These calculated values have been blurred a little, so none is exact.

Our approximate r2SCAN+rVV10 with HSE06 band edges estimate of the n-SBH for a cubic LaPd3 (100)/orthorhombic Rb2S5 (001) Schottky contact (remark: this method failed a lab check: a barrier's change between two metals on one substrate) is 1.59 eV.
With the approximate r2SCAN+rVV10 functional, the interface separation energy for Im-3m V(110) on Fm-3m NiSi2(111) works out to about 4.51 J m-2.
Note on interstitial hafnium diffusion in fluorite-type calcium difluoride (Fm-3m, q=+2, unpaired electrons: 2): energy barrier for three-dimensional migration with approximate HSE06 is 2.6 eV.
The approximate r2SCAN number for the E_seg (relative to bulk In0.25Ga0.75N) of Sc in place of Ga or In at the interface of In0.25Ga0.75N on GaN(0001) (0.95×10¹⁴ per cm²) (remark: a nearly equal site gives another shift) is -0.04 eV.
The p-SBH obtained with approximate r2SCAN with HSE06 band edges for Pt3Pb/4H-SiC (000-1) (remark: this method failed its lab check) is about 2.4 eV.
Property: pairing energy (energy cost of separating the pair) for Sr_Hf[0] + v_O[2+] -> (Sr_Hf–v_O)[2+]; system: the (Sr_Hf + v_O) complex in hafnium zirconate (Pc, ordered arrangement of the alloy atoms) (remark: the host may rearrange around Sr_Hf–v_O(+2)); approximate HSE06 value: about 1.1 eV.
For a vacancy of O next to a vacancy of Sn in rutile SnO2 (P42/mnm) (remark: v_O–v_Sn can rearrange into a lower defect; v_Sn can rearrange into a lower defect), the approximate PBE0 pairing energy (energy cost of separating the pair) for v_O[+] + v_Sn[3-] -> (v_O–v_Sn)[2-] is about 4.5 eV.
The conduction-band offset (SiC minus BN) obtained with approximate r2SCAN+rVV10 with HSE06 band edges for SiC (110) [F-43m] on a zinc-blende BN (110) substrate is -2.3 eV.
